These calculated values have been blurred a little, so none is exact.

Our approximate r²SCAN estimate of the energy at the top of the highest solute-atom jump for scandium-vacancy-assisted migration of scandium-site indium in Sc2O3 (Ia-3, bixbyite, triply negative) is 2.7 eV.
With the approximate HSE06 functional, the migration barrier in all three dimensions for interstitial indium diffusion in MgO (singly positive) works out to about 1.22 eV.
Entry for the W host with K solute at T = 700 K: approximate r²SCAN Gibbs free energy of grain boundary segregation = about -2.71 eV.
In this work, the electron barrier height for the RhSi/Si (111) interface, with C segregation (remark: this method failed its lab check) at the approximate r²SCAN with HSE06 band edges level is about 1.01 eV.
For R-3c Cr2O3(0001) on P312 SrGeTeO6(0001), the valence band lineup (film measured from the substrate) expected from approximate r²SCAN+rVV10 with HSE06 band edges is about 2.50 eV.
The approximate HSE06 data give the valence band lineup (Al0.5Ga0.5As measured from GaAs) for the Al0.5Ga0.5As/GaAs(001) heterojunction as 0.0 eV.
In the case of monolayer PtS2 on Zn(0001), the energy per unit area to separate the interface into unrelaxed slabs from approximate r²SCAN+rVV10 is 0.4 J/m2.
For a nearest-neighbor La_Hf–Si_Hf pair in monoclinic HfO2 (P2_1/c), we find the approximate HSE06 complex binding energy (neutral defects, energy released on pairing) to be about 1.53 eV.
Q: What is the approximate r²SCAN (Ansatz, on VASP's structure) dopant segregation energy referenced to the bulk for Ga_Si on the film side of the a-Ti0.50Si0.50/Si contact (sample 15, site 6, coordinated by 7 Ti)? A: about 0.17 eV.
Next is BaSiF6 (11-20) [R-3m] on a NaH (100) [Fm-3m] substrate, where approximate r²SCAN+rVV10 with HSE06 band edges puts the conduction band lineup (film measured from the substrate) at 0.52 eV.
Going by approximate HSE06, the complex binding energy (neutral defects, energy released on pairing) for a nearest-neighbor Ge_In–Sn_In pair in cubic In2O3 should be -0.41 eV.
The approximate HSE06 result for the E(impurity at interface) − E(impurity in bulk Si) of the O interstitial at the interface between the Si layer and the underlying Si0.75Ge0.25(001) (1.66×10¹⁴ atoms/cm²) (remark: the alloy is an ordered stand-in; a nearly equal site gives another shift) is 0.0 eV.
In this work, the migration barrier in the (0 0 1) plane for interstitial copper diffusion in BN (P6_3/mmc, hexagonal, singly positive) (remark: The lowest form's or the saddle's largest moves, in the smaller cell and then in HSE06, add up to over 0.8 Å, so HSE06's value is less sure) at the approximate HSE06 level is about 0.0 eV.
